# Output of a DFT surrogate for possibly hypothetical materials (not calculations)

monoclinic Sc6Ge2SnS3 (space group C2/m)
functional: ML-r2SCAN meta-GGA
interband ε2 at 0.75 eV: 21.0

tetragonal CoPdIn2 (space group P4/mmm)
functional: ML-r2SCAN meta-GGA
interband ε2 at 0.75 eV: 12.2

tetragonal Ba3Sr8Ca3InGa3B3 (space group P4/mmm)
functional: ML-r2SCAN meta-GGA
interband ε2 at 0.75 eV: 27.4

trigonal Ta3NbAs2C2 (space group P3m1)
functional: ML-r2SCAN meta-GGA
interband ε2 at 0.75 eV: 30.7

tetragonal CsPd4Li (space group P4/mmm)
functional: ML-r2SCAN meta-GGA
interband ε2 at 0.75 eV: 26.6

monoclinic BaPSb (space group P21/m)
functional: ML-r²SCAN+rVV10
interband ε2 at 0.75 eV: 17.8

rhombohedral Ba4Zn2Ga (space group R-3m)
functional: ML-r2SCAN meta-GGA
interband ε2 at 0.75 eV: 43.8

rhombohedral YMg3Zn8 (space group R3m)
functional: ML-r2SCAN meta-GGA
interband ε2 at 0.75 eV: 86

Pd6In2B (space group Fm-3m)
functional: ML-r2SCAN meta-GGA
interband ε2 at 0.75 eV: 29.8

hexagonal MgZn19CrCo (space group P-6m2)
functional: ML-r2SCAN meta-GGA
interband ε2 at 0.75 eV: 74

rhombohedral Ca2Mg15Ag2 (space group R-3m)
functional: ML-r2SCAN meta-GGA
interband ε2 at 0.75 eV: 73

tetragonal Sr2LaN (space group P4/nmm)
functional: ML-r²SCAN+rVV10
interband ε2 at 0.75 eV: 29.4